# A fitted model's guesses (not calculations)

Crystal & Symmetry & System & Method & Remark & Result \\
\hline
SrTcF$_6$ & R-3 & - & ML-r2SCAN+U & without LO-TO splitting & highest optical phonon frequency at Γ 623 cm^-1 \\
Tl$_8$ZnSn$_4$Hg$_3$Te$_{16}$ & C2/m & - & ML-r2SCAN+rVV10 & - & m$_e$* 0.34 m0 \\
Cu(001) on ZrO2(101) (tetragonal zirconia structure) & - & - & ML-r2SCAN+rVV10 with HSE06 band edges & - & φ$_{Bn}$ 1.56 eV \\
perovskite BiInO$_3$ & Pna2$_1$ & iodine substitutional on oxygen ($\mathrm{I_{O}}$) & ML-HSE & further charges may be stable & (+/0) defect level above the top of the valence band 3.31 eV \\
Ta$_{0.6}$Ti$_{0.4}$O$_{2.3}$ gate dielectric on Ge & - & - & ML-r2SCAN with hybrid band edges & a learned potential made the glass; this method failed a lab check & CBO (insulator relative to the semiconductor) 1.39 eV \\
TlGa$_5$O$_8$F$_2$ & C2/m & nitrogen substitutional on fluorine ($\mathrm{N_{F}}$) & ML-HSE & further charges may be stable & (0/-) defect level above the top of the valence band 1.97 eV \\
Sc$_2$SnTe$_4$ & R-3m & - & ML-HSE & - & predicted bandgap energy 0.89 eV \\
Sc2RuCuGa4 & Amm2 & - & ML-r²SCAN & - & plasma frequency ω$_p$ 3.79 eV \\
Fe$_{0.67}$Mg$_{0.12}$Co$_{0.11}$Nb$_{0.1}$ glass & - & - & ML-r²SCAN & a learned potential made the glass; the modulus is about 15% above a fully relaxed glass's & E-modulus 123 GPa \\
WO3 & P212121 & (110) surface & ML-r²SCAN & - & r²SCAN ΔE$_{ads}$(N) 2.40 eV \\
amorphous Si$_{0.44}$Ti$_{0.35}$Mg$_{0.21}$O$_{1.79}$ & - & - & ML-r²SCAN & a learned potential made the glass & predicted gap with tail states 3.09 eV \\
film of crystalline Mo$_3$Ni on HfO$_2$, interfacial oxygen 7 nm⁻² & - & - & ML-r²SCAN & a learned potential made the glass & work of adhesion W$_{ad}$ for rigid separation 2.53 J m-2 \\
GdBiS3 & R3c & - & ML-r²SCAN & - & electronic part of the relative permittivity (ε$_{el}$) 8.5 \\
ML α-In$_2$Se$_3$ (octahedral In down)/ZrTe$_2$ interface & - & - & ML-r2SCAN+rVV10 with HSE06 band edges & this method failed a lab check & φ$_{Bn}$ -0.11 eV \\
film of Co(0001) on HfO$_2$(110) (polar orthorhombic hafnia structure) & - & - & ML-r2SCAN+rVV10 with HSE06 band edges & - & φ$_{Bn}$ 2.76 eV \\
CsNa2P & Fm-3m & (100) surface & ML-r2SCAN+rVV10 & - & E$_{surf}$ 0.36 J m-2 \\